Predictions of a model fitted to DFT for materials that may not exist (not first-principles results).

Within ML-HSE06 + spin-orbit coupling, the AlSb/InxAl1−xAs (x = 0.75) interface on GaSb(001) (remark: this method failed a lab check) is found to have a conduction band offset ΔE_c (positive if lower in AlSb) of -1.10 eV.